Surrogate-model predictions for known or invented materials (not first-principles results).

Calculations on monolayer SnS2 on Pt(100) with ML-r²SCAN+rVV10 yield an unrelaxed W<sub>sep</sub> of 2.75 J/m^2.
With ML-r²SCAN+rVV10, we obtain for the Ni(100)/1L MoSe<sub>2</sub> junction an unrelaxed W<sub>sep</sub> of 1.44 J/m^2.
Calculations on the Sc(0001)/1L arsenene junction with ML-r²SCAN+rVV10 yield an unrelaxed W<sub>sep</sub> of 4.70 J/m^2.
Calculations on the NiSi<sub>2</sub>(111)/1L WSe<sub>2</sub> junction with ML-r²SCAN+rVV10 yield an unrelaxed W<sub>sep</sub> of 0.36 J/m^2.